The following values are all machine-learning estimates of the named functional's results, rather than calculations or measurements. Some random noise has been added.

The ML-r²SCAN value of the relaxed film-substrate work of separation for the interface between Ag (111) and ZrO₂ (001) (tetragonal zirconia structure) containing F at 10.1 atoms per nm² (remark: not checked against measurements) is 1.3 J m⁻².
Within the ML-r²SCAN approximation, the film-substrate work of separation (including relaxation, with the impurity remaining on the surface where it is more stable) for the Pb (111)/B-terminated VB₂ (0001) (aluminium diboride type) junction incorporating N at an areal density of 14.4 nm^-2 (remark: not checked against measurements) takes the value 0.0 J m⁻².
Using ML-r2SCAN+rVV10, we find that the work of separation (relaxed, with the impurity staying on whichever surface gives the lower energy) for Nb (110)/Al₂O₃ (112̄0) (corundum structure) with O at 8.4 atoms per nm² between film and substrate (remark: this method failed a lab check: a work of adhesion's change between two substrates) is 2.3 J m⁻².
The film-substrate work of separation (including relaxation, with the impurity remaining on the surface where it is more stable) that ML-r2SCAN+rVV10 assigns to CuPd (110)/PdCoO₂ (011̄2) (delafossite type) with Si at 0.88 monolayer coverage between film and substrate (remark: this method has passed no lab check, and failed one on pairs that react) is 2.6 J m⁻².
Entry for a layer of Cr (110) on a substrate of MgO (110) (rock salt type) with 5.4e14 Cl atoms per square centimetre sandwiched between them (remark: this method failed a lab check: a work of adhesion's change between two substrates): ML-r2SCAN+rVV10 separation energy per unit area (after relaxation, impurity kept on the side that minimizes the energy) = about 0.4 J m⁻².
The entry for the Cd (0001)/ZrO₂ (101) (tetragonal zirconia structure) interface with Mn at 4.4 atoms per nm² (remark: not checked against measurements) records the ML-r²SCAN relaxed work of separation (cost per unit area of detaching the film, with the impurity on the more favourable face) as 0.72 J m⁻².
ML-r²SCAN predicts the interfacial work of separation (both surfaces relaxed, impurity retained by the one that binds it more strongly) for Cu (001) in contact with HfSiO₄ (101) (zircon type) across an interface containing Cl at an areal density of 12.0 nm^-2 (remark: not checked against measurements) to be about 0.16 J m⁻².
[ML-r2SCAN+rVV10] The impurity-modified work of separation for the NiAl (110)/Sc-terminated ScB₂ (112̄1) (aluminium diboride type) stack with 4.8e14 C atoms per square centimetre between the layers (remark: this method has passed no lab check, and failed one on pairs that react) is about 2.74 J m⁻².
Using ML-r²SCAN, we find that the interfacial work of separation (both surfaces relaxed, impurity retained by the one that binds it more strongly) for an interface holding Cl at 5.0 atoms per nm² between In (101) and CoSi₂ (110) (fluorite type) (remark: not checked against measurements) is 0.8 J m⁻².
The ML-r²SCAN relaxed separation work (lower of the values for leaving the impurity on the film or on the substrate) for Sc₂O₃ (110) (bixbyite type) coated with Ba (110), with 14.0 B atoms per square nanometre at the boundary (remark: not checked against measurements) is 0.6 J m⁻².
We report the ML-r2SCAN+rVV10 work of separation (relaxed separated slabs minus the joined interface, per unit area, with the impurity on its preferred side) for the Ni (001)/SrO-terminated SrTiO₃ (001) (cubic perovskite type) interface with S at an areal density of 6.6 nm^-2 (remark: this method failed a lab check: a work of adhesion's change between two substrates) as 0.56 J m⁻².
Note on the Zn (0001)/B-terminated W₂B (001) (CuAl2 type) boundary decorated with N at a coverage of 0.40 ML (remark: not checked against measurements): impurity-modified work of separation with ML-r²SCAN is 0.8 J m⁻².
